Neural-network predictions for materials that may not exist (not first-principles results).

[ML-r2SCAN+U] Mn2O4V [P2_12_12_1]: predicted band-gap energy (incl. SOC) = 0.67 eV
[ML-HSE06 hybrid DFT] Hf2MgNiO6 [R3]: refraction index = 1.99
[ML-r2SCAN meta-GGA] Ba2Pt2SnTi3 [Cm]: daylight transmittance of a 10 nm film = 30.2 %
[ML-r2SCAN meta-GGA] Al3Ga2PrTa [Pm]: elastic constant C44 = 77.3 GPa
[ML-r2SCAN shifted to the HSE06 gap] Li4GeS4 [Pnma]: predicted optical absorption onset relative to E_g = 0.397 eV
[ML-r2SCAN+SOC] I2Tc [C2/m]: conduction-band spin splitting Δ_c = 0.0 meV
[ML-r2SCAN meta-GGA] Sc2CoRh3 [P63/mmc]: √⟨v_F²⟩ = 3.00 ×10⁵ m/s
[ML-r2SCAN meta-GGA] Sr4LaIn11Au6 [P1]: imaginary permittivity ε″ at 633 nm = 22.6